ML estimates for known or invented materials (not calculations).

We ran an ML model of the study of a defect (r2SCAN, against HSE06's band edges) on H vacancy in Ca4NH5 (space group Immm) (remark: further charges may be stable) and found that its defect's formation energy in mid-gap, under the growth that favours it is -0.31 eV.